Approximate values: calculated results with some random noise added.

For vacancy-assisted diffusion of substitutional Zn on Rh sites in rhodium (Rh), the activation energy of diffusion expected from approximate r2SCAN meta-GGA is about 3.26 eV.
If you need the activation energy of diffusion for Mo migration by the vacancy mechanism in Al (Fm-3m, fcc, on Al's site, paired with a vacancy of Al), approximate r2SCAN meta-GGA gives about 3.0 eV.
Turning to vacancy-assisted diffusion of substitutional Mg on Au sites in gold (Au), the approximate r2SCAN meta-GGA activation energy of diffusion amounts to 0.54 eV.
Going by approximate r2SCAN meta-GGA, the activation energy of diffusion for Pt migration by the vacancy mechanism in Ag (Fm-3m, fcc, on Ag's site, paired with a vacancy of Ag) should be 2.37 eV.
Property: activation energy of diffusion; system: vacancy-assisted diffusion of substitutional Pt on Ti sites in hcp titanium; approximate r2SCAN meta-GGA value: 3.3 eV.
For a system consisting of Al migration by the vacancy mechanism in Ag (Fm-3m, fcc, on Ag's site, paired with a vacancy of Ag), the approximate r2SCAN meta-GGA activation energy of diffusion is 1.28 eV.
According to approximate r2SCAN meta-GGA, the activation energy of diffusion for vacancy-assisted diffusion of substitutional Ni on Pt sites in platinum (Pt) equals 1.7 eV.
In this work, the activation energy of diffusion for vacancy-assisted diffusion of substitutional Cu on Co sites in hcp cobalt at the approximate r2SCAN meta-GGA level is 2.37 eV.
The approximate r2SCAN meta-GGA functional places the activation energy of diffusion for vacancy-assisted diffusion of substitutional vanadium on Rh sites in rhodium (Rh) at 3.46 eV.
